crystal; symmetry; case; theory; IP [eV]
C25H28O4; P1; (11-1) surface; ML-r2SCAN meta-GGA; 5.39
tetragonal LaSr2H7; No. 92; (210) facet; ML-r2SCAN meta-GGA; 4.70
monoclinic Na3Gd2(BSe3)3; No. 14; (100) facet; ML-r2SCAN+rVV10; 4.97
monoclinic Ca7Y2O10; No. 12; (11-2) facet; ML-r2SCAN meta-GGA; 4.38